According to ML-r2SCAN+rVV10, SrGe4Te6Se2 (space group C2/m) has a N(EF) including spin-orbit coupling of 0.346 per eV per atom. According to ML-r2SCAN, tetragonal HfMn2Ni (space group P4/nmm, tetragonal) has a minimum unscreened plasma frequency of 1.98 eV.